| Compound | Symmetry | Case | Method | Remark | Result |
|---|---|---|---|---|---|
| Mo4N3 | Cmmm, no. 65 | - | ML-r²SCAN | - | resistivity ρ at 300 K 37.0 μΩ-cm |
| VN(100)/1L PdS2 contact | - | - | ML-r²SCAN+rVV10 | - | work of adhesion W_adh for rigid separation 0.81 J/m^2 |
| CaY3CuAg3Si4 | P63/mmc | (21-30) surface | ML-GGA-PBEsol | - | surface energy 1.35 J/m^2 |
| MoSi2(110)/1L ZrS3 contact | - | - | ML-r²SCAN+rVV10 | - | work of adhesion W_adh for rigid separation 1.48 J/m^2 |
| LuO0.91N0.39/3C-SiC insulator-semiconductor interface | - | - | ML-r²SCAN with hybrid band edges | a learned potential made the glass; this method failed a lab check | CBO (barrier for electrons) 1.81 eV |
| Pb-doped Rh at 850 K | - | - | ML-r²SCAN | - | ΔG_seg (bulk → GB) -0.86 eV |
| Ti8Te28Se64 glass | - | - | ML-r²SCAN+rVV10 | a learned potential made the glass | energy of formation from the elements -0.08 eV/atom |
| Ti3Al(10-10) on top of SrCN2(11-20) | - | - | ML-r²SCAN+rVV10 with HSE06 band edges | this method failed a lab check | n-type Schottky barrier 1.13 eV |